Neural-network predictions:

| formula | symmetry | case | method | remark | result |
|---|---|---|---|---|---|
| triclinic Gd<sub>2</sub>Ba(SO<sub>4</sub>)<sub>2</sub>(TeO<sub>3</sub>)<sub>2</sub> | P-1, no. 2 | - | ML-r2SCAN+U shifted to the HSE06 gap | - | Abbe's number 48.6 |
| monoclinic As<sub>2</sub>Al<sub>2</sub>Se<sub>3</sub>S | C2, no. 5 | Se<sub>S</sub> center, growth conditions giving the lowest defect formation energy | ML-r2SCAN with HSE06 band edges | further charges may be stable | E<sub>form</sub> at the VBM (q = 0) -0.09 eV |
| tetragonal Mg<sub>2</sub>Rh<sub>5</sub>CdGa<sub>2</sub> intermetallic | P4/mbm, no. 127 | - | ML-r²SCAN | - | fraction of incident sunlight absorbed by an opaque specimen 39.8 % |
| orthorhombic ordered Hf<sub>0.5</sub>Ti<sub>0.5</sub>O<sub>2</sub> | P2<sub>1</sub>2<sub>1</sub>2, no. 18 | - | ML-r²SCAN | - | width of the largest phonon bandgap 16 1/cm |
| hexagonal yttrium zinc antimonide Y<sub>6</sub>ZnSb<sub>2</sub> | P-62m, no. 189 | - | ML-r2SCAN+rVV10 | - | root-mean-square Fermi velocity 2.99 ×10⁵ m/s |
| orthorhombic YFePt intermetallic | Pnma, no. 62 | neutral V<sub>Fe</sub> center, Fe-rich regime | ML-r²SCAN | - | net moment change 1.58 Bohr magnetons |
| PuZnPN | R-3m | - | ML-r²SCAN | - | reflectance at 650 nm 30.2 % |
| amorphous Ge25S23Si7Se45 | - | - | ML-r2SCAN+rVV10 | a learned potential made the glass | average bond length 2.313 Å |